Predictions of a model fitted to DFT (not first-principles results):

ML-r2SCAN with HSE06 band edges gives a nickel dopant on a gallium site in orthorhombic AlGa2N3 in Cmc2_1, no. 36 (remark: further charges may be stable) a (0/+) charge transition level above the VBM of 0.58 eV.
ML-r2SCAN+rVV10 with HSE06 band edges gives a bromine dopant on a selenium site in trigonal GaAgP2Se6 in P-31c, no. 163 (remark: further charges may be stable) a (0/+) charge transition level above the VBM of 0.87 eV.